Estimates for ideal, clean interfaces

Within ML-estimated r²SCAN+rVV10, Cu3Sn(021) on top of Ni2Si(101) is found to have a work of separation of 2.82 J m⁻².

Ba2Nb5O9(001) on top of ErSb(100) was studied in ML-estimated r²SCAN+rVV10, where its work of separation equals 1.66 J m⁻².

Ta6S(100) on top of PbO(100) was studied in ML-estimated r²SCAN+rVV10 (remark: this method failed a lab check: work of separation), where its work of separation equals 1.03 J m⁻².

Within ML-estimated r²SCAN+rVV10, CaMg2As2(0001) on top of Sm2O2S(0001) is found to have a work of separation of 0.91 J m⁻².

Within ML-estimated r²SCAN+rVV10, YAg(100) on top of YGe3(021) is found to have a work of separation of 2.8 J m⁻².

P4/mbm Hf3Si2(111) on P-6m2 ZrTe(10-10) was studied in ML-estimated r²SCAN+rVV10, where its work of separation equals 1.45 J m⁻².

Within ML-estimated r²SCAN+rVV10, Ti5Si3(0001) on top of Ni3Si(111) is found to have a work of separation of 3.77 J m⁻².

TiAl(001) on top of rhombohedral CuAlO2(11-20) was studied in ML-estimated r²SCAN+rVV10 (remark: this method failed a lab check: work of separation), where its work of separation equals 2.53 J m⁻².